formula & theory & remark & work per unit area to separate the interface into two free surfaces [J/m^2] \\
\hline
Fm-3m Al(110) on Pm-3m YAg(100) & ML-r2SCAN+rVV10 & this method failed a lab check & 2.7 \\
Ca$_{4}$As$_{2}$O(001) grown on hexagonal BN(0001) & ML-r2SCAN+rVV10 & this method failed a lab check & 0.4 \\
InS(010) grown on Mo$_{2}$B(001) & ML-r2SCAN+rVV10 & this method failed a lab check & 3.3 \\
Ir(111) grown on Dy$_{2}$O$_{3}$(110) & ML-r2SCAN+rVV10 & this method failed a lab check & 1.5 \\
TiC(100) grown on Rh(111), fit 4 & ML-r2SCAN+rVV10 & this method failed a lab check & 3.7 \\
NiSi$_{2}$(110) grown on Ti$_{3}$Se$_{4}$(11$\bar{2}$0) & ML-r2SCAN+rVV10 & this method failed a lab check & 0.9 \\
I4/mcm V5Si3(100) on Fm-3m CoSi2(111) & ML-r2SCAN+rVV10 & this method failed a lab check & 3.9 \\
ZnGa$_{2}$O$_{4}$(110) grown on CdTe(110) & ML-r2SCAN+rVV10 & this method failed a lab check & 0.7 \\
Os(0001) grown on ZnSe(110) & ML-r2SCAN+rVV10 & this method failed a lab check & 1.9 \\
P6/mmm CoSn(10-10) on Cc Cu2SiSe3(010) & ML-r2SCAN+rVV10 & this method failed a lab check & 1.7 \\
LuS(100) grown on Ba$_{2}$PbO$_{4}$(001) & ML-r2SCAN+rVV10 & this method failed a lab check & 3.1 \\
Ti$_{5}$Si$_{3}$(10$\bar{1}$0) grown on InN(11$\bar{2}$0) & ML-r2SCAN+rVV10 & this method failed a lab check & 3.7 \\
Ag(110) grown on SrCaSi(100) & ML-r2SCAN+rVV10 & this method failed a lab check & 1.4 \\
Al(111) grown on Sr$_{2}$NI(0001) & ML-r2SCAN+rVV10 & this method failed a lab check & 0.2 \\
ScPt(111) grown on Cu$_{2}$SiS$_{3}$(010) & ML-r2SCAN+rVV10 & this method failed a lab check & 2.1 \\
Bi$_{2}$SiO$_{5}$(100) grown on TeO$_{2}$(101) & ML-r2SCAN+rVV10 & this method failed a lab check & 1.0 \\
SiO$_{2}$(101) (P4$_{3}$2$_{1}$2) grown on AgInSe$_{2}$(101) & ML-r2SCAN+rVV10 & this method failed a lab check & 1.5 \\
TiW(110) [bcc (110)] grown on orthorhombic BiVO$_{4}$(010) & ML-r2SCAN+rVV10 & this method failed a lab check & 2.9 \\
Im-3m Fe(111) on C2/c Pd5B2(11-1) & ML-r2SCAN+rVV10 & this method failed a lab check & 4.1 \\
NbRh$_{3}$(111) grown on NiSi(001) & ML-r2SCAN+rVV10 & this method failed a lab check & 4.3 \\
Fe(100) grown on Ge$_{2}$Sb$_{2}$Te$_{5}$(0001) & ML-r2SCAN+rVV10 & this method failed a lab check & 1.6 \\
FeAl$_{6}$(001) grown on rhombohedral GeTe(11$\bar{2}$0) & ML-r2SCAN+rVV10 & this method failed a lab check & 1.4 \\
FePt(001) grown on HfC(100) & ML-r2SCAN+rVV10 & this method failed a lab check & 3.3 \\
Li$_{2}$S(110) grown on CaMg$_{2}$N$_{2}$(10$\bar{1}$1) & ML-r2SCAN+rVV10 & this method failed a lab check & 0.6 \\